# A fitted model's guesses (not first-principles results)

SrO2 (Pbca) / ML-r2SCAN+rVV10 / bulk/shear modulus ratio 2.1
Ti6SiC6Cl3 (P63/mmc) / ML-r²SCAN / bulk/shear modulus ratio 1.6